Approximate values from a learned model for possibly hypothetical materials (not calculations)

Compound, Symmetry, System, Method, Remark, Result
NiAg5(061), No. 65, -, an ML model of the study of adsorption in HSE06+D4 (starting from r2SCAN's structures), -, energy of adsorption of hydrogen from D4-corrected HSE06 -0.44 eV
Y4Zn3Bi8, No. 121, -, ML-r2SCAN+rVV10, -, plasma frequency ωp 4.47 eV
CuAlF6, No. 148, -, ML-r2SCAN+rVV10, -, valence-band hole effective mass 10.5 m_e
a-(ZnO)0.634(HfO2)0.172(Ga2O3)0.075(MgO)0.118, -, -, ML-r2SCAN+rVV10, a learned potential made the glass, energy of formation from the elements -2.21 eV atom⁻¹
TmHO, No. 215, at 300 K, ML-r2SCAN, -, phonon thermal conductivity of the isotopically pure crystal 24.2 W/m·K
ordered In0.5Ga0.5P, No. 115, C_P defect, "an ML model of the study of a defect (r2SCAN, against HSE06's band edges)", further charges may be stable, mid-gap defect formation energy in the most favourable chemical-potential limit 1.92 eV
Y4Al2Zn8Ir, No. 150, -, ML-PBEsol, -, shear modulus G 45.5 GPa
Ag(001) on a NaF(110) substrate, -, -, ML-r2SCAN+rVV10 with HSE06 band edges, -, n-type Schottky barrier 3.65 eV
LaRuB2, Cmcm, (010) surface, ML-r2SCAN, -, γ_surf 1.24 J/m²
GdScS2I2, No. 25, -, ML-r2SCAN+rVV10, -, bulk modulus 23.3 GPa
amorphous Zn47As38Sn15 oxide, -, -, ML-r2SCAN, a learned potential made the glass, dielectric constant κ (static) 11.7
K3Li3SiPb3O11, No. 11, -, ML-r2SCAN+U, -, valence-band hole effective mass 5.4 m_e